Surrogate-model predictions

## R-3 MgPdF6(01-12) on I-42d AgInS2(101)
surrogate r2SCAN+rVV10 results
ideal work of separation (W_sep): 0.67 J/m^2

## P4/mmm TaRu(101) on Fm-3m Co2MnGa(100)
surrogate r2SCAN+rVV10 results
ideal work of separation (W_sep): 4.89 J/m^2

## tetragonal TiGa3(112)/monoclinic Nb2Se3(10-1) stack
surrogate r2SCAN+rVV10 results
ideal work of separation (W_sep): 0.89 J/m^2

## film of Sb(0001) on molybdite-type MoO3(100)
surrogate r2SCAN+rVV10 results
remark: this method failed a lab check: a work of adhesion's change between two substrates
separation work: 0.42 J/m^2